Zn3Bi2S6 bilayer / ML-r²SCAN+rVV10 (remark: this method failed a lab check) / work of adhesion (W_ad) 0.462 J m⁻²
vanadium ditelluride–1L-arsenene interface / ML-r²SCAN+rVV10 / rigid work of separation 0.26 J m⁻²
gold(110)/bismuth germanate (110) / ML-r²SCAN+rVV10 with HSE06 band edges (remark: this method failed a lab check) / Schottky barrier height for electrons 2.21 eV
In0.9375Al0.0625As0.9375Sb0.0625/Cd0.5Mg0.5S0.3125Se0.3125Te0.375 heterostructure on a (110) Hg0.625Zn0.375Se substrate / ML-HSE06+SOC (remark: this method failed a lab check) / valence band step from Cd0.5Mg0.5S0.3125Se0.3125Te0.375 to In0.9375Al0.0625As0.9375Sb0.0625 0.85 eV